Estimates from a network trained on simulations for real and hypothetical materials (not calculations).

ML-r2SCAN with hybrid band edges run on Al0.5Si0.5O0.39N0.91/1L-MoS2 (remark: a learned potential made the glass; this method failed a lab check) finished: CBO (Al0.5Si0.5O0.39N0.91 relative to MoS2) = 1.89 eV
ML-r2SCAN with hybrid band edges run on Ga0.8Al0.2O1.5/4H-SiC (remark: a learned potential made the glass; this method failed a lab check) finished: CBO (Ga0.8Al0.2O1.5 relative to 4H-SiC) = -0.76 eV
ML-r2SCAN with hybrid band edges run on HfSiO4/SiGe3 (remark: a learned potential made the glass; this method failed a lab check) finished: CBO (HfSiO4 relative to SiGe3) = 3.01 eV
ML-r2SCAN with hybrid band edges run on amorphous Al0.8Si0.2O0.97N0.42 on SiGe (remark: a learned potential made the glass; this method failed a lab check) finished: CBO (Al0.8Si0.2O0.97N0.42 relative to SiGe) = 1.95 eV
ML-r2SCAN with hybrid band edges run on Nb2Hf2Si9/1L-WSe2 (remark: a learned potential made the glass; this method failed a lab check) finished: CBO (Nb2Hf2Si9 relative to WSe2) = 0.54 eV
ML-r2SCAN with hybrid band edges run on Sc0.6Sn0.4O1.7/4H-SiC (remark: a learned potential made the glass; this method failed a lab check) finished: CBO (Sc0.6Sn0.4O1.7 relative to 4H-SiC) = -0.60 eV
ML-r2SCAN with hybrid band edges run on Ta0.7Er0.3O2.2/GaN (remark: a learned potential made the glass; this method failed a lab check; 4f levels left out) finished: CBO (Ta0.7Er0.3O2.2 relative to GaN) = 1.50 eV
ML-r2SCAN with hybrid band edges run on Si2Ta2O9/1L-WS2 (remark: a learned potential made the glass; this method failed a lab check) finished: CBO (Si2Ta2O9 relative to WS2) = 0.99 eV
ML-r2SCAN with hybrid band edges run on amorphous Hf1O1.22N0.52 on Si (remark: a learned potential made the glass; this method failed a lab check) finished: CBO (Hf1O1.22N0.52 relative to Si) = 1.00 eV
ML-r2SCAN with hybrid band edges run on P0.6Zn0.4O1.9/4H-SiC (remark: a learned potential made the glass; this method failed a lab check) finished: CBO (P0.6Zn0.4O1.9 relative to 4H-SiC) = 2.65 eV
ML-r2SCAN with hybrid band edges run on Ta0.8Zr0.2O2.4/1L-MoTe2 (remark: a learned potential made the glass; this method failed a lab check) finished: CBO (Ta0.8Zr0.2O2.4 relative to MoTe2) = 0.58 eV
ML-r2SCAN with hybrid band edges run on amorphous Er0.7Ti0.3O1.65 on InGaP2 (remark: a learned potential made the glass; this method failed a lab check; 4f levels left out) finished: CBO (Er0.7Ti0.3O1.65 relative to InGaP2) = 1.54 eV
ML-r2SCAN with hybrid band edges run on Y0.6Si0.4O1.7/Si3Ge (remark: a learned potential made the glass; this method failed a lab check) finished: CBO (Y0.6Si0.4O1.7 relative to Si3Ge) = 2.39 eV
ML-r2SCAN with hybrid band edges run on Al0.7Ho0.3O1.5/InP (remark: a learned potential made the glass; this method failed a lab check; 4f levels left out) finished: CBO (Al0.7Ho0.3O1.5 relative to InP) = 2.77 eV
ML-r2SCAN with hybrid band edges run on B0.8Hf0.2O1.37N0.15/Si (remark: a learned potential made the glass; this method failed a lab check) finished: CBO (B0.8Hf0.2O1.37N0.15 relative to Si) = 2.58 eV
ML-r2SCAN with hybrid band edges run on InYO3/Si (remark: a learned potential made the glass; this method failed a lab check) finished: CBO (InYO3 relative to Si) = -0.21 eV